La2Ru3B5 [C2] was studied in ML-r²SCAN, where its predicted band-gap energy equals 0.00 eV.